Machine-learning estimates for possibly hypothetical materials (not simulated directly).

La$_2$YAu$_2$ [P4/mbm] was studied in ML-PBEsol + SOC, where its bulk resistivity at room temperature equals 143 micro-ohm cm.
Within ML-DFT (r2SCAN), BiTe [P6$_3$/mmc] is found to have a bulk resistivity at room temperature of 53 micro-ohm cm.
ZrTi$_2$Se$_6$ [P-31m] was studied in ML-PBEsol + SOC, where its bulk resistivity at room temperature equals 79 micro-ohm cm.
Pd4CuGaAs [P4/mmm, no. 123] was studied in ML-DFT (r2SCAN), where its bulk resistivity at room temperature equals 15 micro-ohm cm.
Within ML-DFT (r2SCAN), LaGe3 [I4/mmm] is found to have a bulk resistivity at room temperature of 60 micro-ohm cm.
Sn4Mn [I4/m] was studied in ML-DFT (r2SCAN), where its bulk resistivity at room temperature equals 38 micro-ohm cm.
Pt$_2$HfSn [Fm-3m] was studied in ML-PBEsol + SOC, where its bulk resistivity at room temperature equals 57 micro-ohm cm.
Ni$_2$Be$_3$Ga [R-3m] was studied in ML-DFT (PBEsol), where its bulk resistivity at room temperature equals 10 micro-ohm cm.
CuTaNbS$_4$ [P2] was studied in ML-PBEsol + SOC, where its bulk resistivity at room temperature equals 101 micro-ohm cm.
Within ML-DFT (r2SCAN), LaRhSb [F-43m] is found to have a bulk resistivity at room temperature of 114 micro-ohm cm.
Within ML-DFT (r2SCAN), Dy4Ni6Ir3Au3 [P4/m] is found to have a bulk resistivity at room temperature of 43 micro-ohm cm.
SmNiAgN [P4/nmm] was studied in ML-DFT (r2SCAN), where its bulk resistivity at room temperature equals 20 micro-ohm cm.